Estimates, from a fitted model

Each compound, then its ML-estimated Debye temperature [K]
europium tantalum sulfide EuTaS<sub>2</sub>: 258
MgGeAs<sub>2</sub>: 296
lutetium iron boride LuFe<sub>3</sub>B<sub>2</sub>: 458
LuAg<sub>0.98</sub>Ga<sub>0.02</sub>Fe<sub>4</sub> intermetallic: 305
tin mercury arsenide SnHgAs<sub>2</sub>: 202
YbInRh<sub>4</sub> intermetallic: 257
HoMgPt intermetallic: 210
HfGePd: 336